Machine-learning estimates, not calculations

Calculations on the Zr (0001)/YMg (111) interface with ML-estimated r²SCAN+rVV10 yield a work of separation of 2.51 J/m².
With ML-estimated r²SCAN+rVV10, we obtain for the Nb2C (100)/Sr4As2O (001) interface (remark: this method failed a lab check: work of separation) a work of separation of 2.2 J/m².
Calculations on the Ti2GaC (10-10)/ZnTe (110) interface with ML-estimated r²SCAN+rVV10 (remark: this method failed a lab check: work of separation) yield a work of separation of 0.84 J/m².
With ML-estimated r²SCAN+rVV10, we obtain for the BaGeO3 (001)/SiSe2 (100) interface a work of separation of 0.21 J/m².
Calculations on the Pd3Te2 (021)/LuPd (100) interface with ML-estimated r²SCAN+rVV10 yield a work of separation of 3.75 J/m².
With ML-estimated r²SCAN+rVV10, we obtain for Fm-3m ScSe(100) on Fm-3m Rh2P(111) a work of separation of 2.02 J/m².
Calculations on the Gd2BiO2 (001)/CuAlTe2 (001) interface with ML-estimated r²SCAN+rVV10 (remark: this method failed a lab check: work of separation) yield a work of separation of 1.76 J/m².
With ML-estimated r²SCAN+rVV10, we obtain for the MgSiAs2 (100)/K3Sb (0001) interface a work of separation of 1.13 J/m².
Calculations on the Ag3Sn (001)/Ni2Si (001) interface with ML-estimated r²SCAN+rVV10 yield a work of separation of 2.59 J/m².
With ML-estimated r²SCAN+rVV10, we obtain for the TiN (100)/Ni2B (110) interface a work of separation of 2.65 J/m².
Calculations on the Mo (111)/Ni3P (110) interface with ML-estimated r²SCAN+rVV10 yield a work of separation of 3.98 J/m².
Calculations on the TiAl3 (101)/NbP (001) interface with ML-estimated r²SCAN+rVV10 yield a work of separation of 3.82 J/m².
With ML-estimated r²SCAN+rVV10, we obtain for the DyH2 (111)/NbBO4 (100) interface (remark: this method failed a lab check: work of separation) a work of separation of 2.42 J/m².
Calculations on P63/mmc Zn(0001) on P6/mmm ThIr5(10-10) with ML-estimated r²SCAN+rVV10 yield a work of separation of 3.49 J/m².
With ML-estimated r²SCAN+rVV10, we obtain for Ga(010) on NbC(001) (rock salt structure) (remark: this method has passed no lab check, and failed one on pairs that react) a work of separation of 1.57 J/m².
With ML-estimated r²SCAN+rVV10, we obtain for Ag (001) deposited on RhSi (001) (FeSi type) (remark: this method has passed no lab check, and failed one on pairs that react) a work of separation of 2.12 J/m².